Estimates, from a fitted model

Columns: ML-estimated volume per atom [Å³]; ML-estimated Debye characteristic temperature [K]
Rb3P5O14 15.6, 330
Mo3Fe0.5Os0.5 14.9, 410
Ca2CuTeS6 23, 270
Rb12SnBr2O12 23, 200
Rb3SbS3 34, 160
CrInRh 16.1, 290
SiB0.28H9C3N0.72O 10.0, 280
NaTbH2C2SO9 11.5, 370